Machine-learning estimates for known or invented materials

formula	symmetry	system	theory	result
Sr$_2$BeAs$_2$	Cmc2$_1$	at 300 kelvin	ML-r2SCAN+rVV10	κ$_L$ along c 2.74 W m-1 K-1
PdFeO(PO$_4$)	Pnma	-	ML-r2SCAN+U	F$_{vib}$(200 K) 73.6 meV/atom
Li14H18F2As6O6	P-1	-	ML-r2SCAN+rVV10	longitudinal speed of sound 4.12 km/s
Ti$_3$CoZn$_2$	P4/mmm	-	ML-r²SCAN	imaginary part of the dielectric constant due to interband transitions at 2 eV 20.8
CdBi$_2$O$_4$	Fd-3m	-	ML-HSE06	birefringence 0.000
Bi(01-12) on top of Ti$_3$AlN(111)	-	-	ML-r2SCAN+rVV10	work function of Bi minus that of Ti$_3$AlN -0.62 eV
BiGaO2(CO3)	P21/c	-	ML-r2SCAN+rVV10 shifted to the HSE06 gap	coefficient of direct absorption for 589 nm light 0.0 per μm
Cu$_4$La$_5$Ge	P4/mmm	-	ML-r²SCAN	C$_{abs}$/V of a small sphere in water (700–1350 nm) 6.25 μm²/μm³